# Learned estimates of DFT results for real and hypothetical materials

compound & theory & remark & mass density [g cm⁻³] \\
\hline
amorphous Hf64Ba23Sr13 oxide & ML-r²SCAN+rVV10 & a learned potential made the glass & 7.5 \\